Rough figures, taken from calculations and perturbed at random.

In the approximate HSE06 description of Si substituting for La adjacent to Sr substituting for La in hexagonal La2O3 (P-3m1), the binding energy of the complex (positive if bound) for Fermi level in the middle of the gap is 0.0 eV.
For a-SiO2 with an Os overlayer (remark: a learned potential made the glass), the unrelaxed work of separation expected from approximate r2SCAN is about 1.1 J m-2.
Approximate HSE06 puts the binding energy of the complex (positive if bound) for (S(C)–Si(C))⁺¹ from S(C)⁺¹ + Si(C)⁰ for a substitutional S impurity adjacent to a substitutional Si impurity in C (Fd-3m) at -0.5 eV.
Note that the approximate PBE0 binding energy of the complex (positive if bound) for (C(O)–C(O))⁻² from C(O)⁻² + C(O)⁰ for C substituting for O adjacent to C substituting for O in ZrHfO4 (Pc, ordered alloy structure) (remark: a level of C_O–C_O may be missing) is 2.46 eV.
The binding energy of the complex (positive if bound) for neutral defects for an oxygen divacancy in α-quartz GeO2, according to approximate HSE06, is -0.52 eV.
With approximate HSE06, the metastable charge-state transition level (0/-1) referenced to the VBM for C substituting for As adjacent to O substituting for As in AlAs is about 1.67 eV.
For PdS2 on PtS2, the approximate r²SCAN+rVV10 with HSE06 band edges CBO (PdS2 − PtS2) is 0.1 eV.
The entry for C substituting for S adjacent to a W vacancy defect in 2H-WS2 (P63/mmc) records the approximate HSE06 binding energy of the complex (positive if bound) for neutral defects as 1.38 eV.
When Lu substituting for Hf adjacent to Si substituting for Hf in monoclinic HfO2 (remark: the host may rearrange around Lu_Hf–Si_Hf(+1)) is treated with approximate PBE0, the charge-state transition level (+1/0) referenced to the VBM is 0.72 eV.
The approximate HSE06 functional places the metastable charge-state transition level (-2/-3) referenced to the VBM for Al substituting for Zr adjacent to Sr substituting for Zr in monoclinic ZrO2 at 1.94 eV.
Q: What is the approximate r²SCAN+rVV10 with HSE06 band edges CBO (Bi2Te2S − GeH) for Bi2Te2S on GeH? A: -1.56 eV.
For reference, the approximate HSE06 VBO (Si0.5Ge0.5 − Si) for the interface of Si0.5Ge0.5 on Si(111) (remark: the alloy is an ordered stand-in) is 0.5 eV.
Approximate HSE06 puts the migration energy along [0 0 1] for F migration by the vacancy mechanism in HfO2 (Pca21, polar orthorhombic, on O's site, paired with a vacancy of O, charge +3) (remark: The guest and the vacancy have formal charges of one sign, so they may repel, and be kept together only by the definition) at 0.7 eV.
In this work, the E_rel (Ga site, GaAs atomic layer 2, main interface site = 0) for Mg_Ga or Mg_In at the In0.5Ga0.5P/GaAs(001) interface (impurity sheet density 1.56×10¹⁴ cm⁻²) at the approximate r2SCAN level is about 0.07 eV.
The value we adopt for the approximate HSE06 binding energy of the complex (positive if bound) for neutral defects of Mg substituting for Hf adjacent to N substituting for O in ferroelectric orthorhombic HfO2 (remark: the host may rearrange around Mg_Hf–N_O(0); the host may rearrange around Mg_Hf(0)) is 2.35 eV.
Approximate r²SCAN+rVV10 with HSE06 band edges VBO (BiOI − SnSe) for the SnSe/BiOI vdW heterojunction (remark: unreliable, as it has next to no gap; this method failed a lab check: barrier for holes): -2.38 eV.
Using approximate r2SCAN, we find that the binding energy of the complex (positive if bound) for (Mn(Ga)–Zn(Ga))⁰ from Mn(Ga)⁺¹ + Zn(Ga)⁻¹ for Mn substituting for Ga adjacent to Zn substituting for Ga in GaN is about 0.68 eV.
